Approximate values: calculated results with some random noise added.

For Y₂MoO₆(010)/LaTaO₄(100), the approximate r2SCAN+rVV10 with HSE06 band edges valence band discontinuity ΔE_v (positive if higher in the film) is about 0.55 eV.
The valence band discontinuity ΔE_v (positive if higher in the film) obtained with approximate r2SCAN+rVV10 with HSE06 band edges for Fd-3m Si(111) on Pnma SrCaGe(100) is 0.06 eV.
System: F-43m GaAs(111)B on R-3m SrUO4(01-12); functional: approximate r2SCAN+rVV10 with HSE06 band edges; valence band discontinuity ΔE_v (positive if higher in the film): 2.16 eV.
The approximate r2SCAN+rVV10 with HSE06 band edges result for the valence band discontinuity ΔE_v (positive if higher in the film) of Sr₃V₂O₈(011̄2)/rhombohedral LaAlO₃(101̄4) is about -1.00 eV.
Using approximate r2SCAN+rVV10 with HSE06 band edges, we find that the valence band discontinuity ΔE_v (positive if higher in the film) for BaSiF₆(101̄0)/SiO₂(110) [I4̄2d] is -0.4 eV.
For hexagonal MoS₂(0001)/Ba₂ZrS₄(110), the valence band discontinuity ΔE_v (positive if higher in the film) expected from approximate r2SCAN+rVV10 with HSE06 band edges is 0.76 eV.
We report the approximate r2SCAN+rVV10 with HSE06 band edges valence band discontinuity ΔE_v (positive if higher in the film) for P-43m Cu3NbS4(110) on R-3m KLaS2(0001) as about 0.35 eV.
Within approximate r2SCAN+rVV10 with HSE06 band edges, the valence band discontinuity ΔE_v (positive if higher in the film) for R-3m Ba3Nb2O8(01-12) on Fm-3m MnSe(100) comes to -3.79 eV.
Entry for Ga₂AsP(100) [zincblende (110)]/In₆S₇(100): approximate r2SCAN+rVV10 with HSE06 band edges valence band discontinuity ΔE_v (positive if higher in the film) = about -0.12 eV.
